Machine-learning estimates for possibly hypothetical materials:

ML-r²SCAN run on MgAgSn (space group F-43m) finished: ω_p = 7.01 eV
ML-r²SCAN run on Y5PMg2 (space group I4/mcm) finished: ω_p = 1.77 eV
ML-r²SCAN run on La2Co5Ni5Ge6 (space group Pm) finished: ω_p = 1.87 eV
ML-r²SCAN run on ScGa2 (space group Pnma) finished: ω_p = 3.77 eV
ML-r²SCAN run on Cs2Ba5Cu7B2Sb3 (space group Imm2) finished: ω_p = 1.59 eV
ML-r²SCAN run on SrMgRuGa2 (space group Cmm2) finished: ω_p = 3.49 eV
ML-r²SCAN run on AcMo6Se8 (space group R-3) finished: ω_p = 1.18 eV
ML-r²SCAN run on Sc3Zr8Cu (space group R3m) finished: ω_p = 2.33 eV
ML-r²SCAN run on Ni8SnAs2 (space group P-1) finished: ω_p = 3.37 eV
ML-r²SCAN run on Sc2SiAl (space group Pmma) finished: ω_p = 3.34 eV
ML-r²SCAN run on MgRu2RhIr2 (space group P4mm) finished: ω_p = 5.70 eV
ML-r2SCAN, from the Fermi surface run on Ca2NiN (space group Cmcm) finished: ⟨ħω_p⟩ = 2.85 eV
ML-r²SCAN run on Sr5Ag5Fe2 (space group R-3m) finished: ω_p = 2.18 eV
ML-r²SCAN run on Y8Sc7Ga (space group P-6m2) finished: ω_p = 1.73 eV
ML-r²SCAN run on Ni6Fe5I (space group Immm) finished: ω_p = 3.88 eV
ML-r²SCAN run on Li2Zr2Ti4Al9Ga (space group P4/mmm) finished: ω_p = 3.51 eV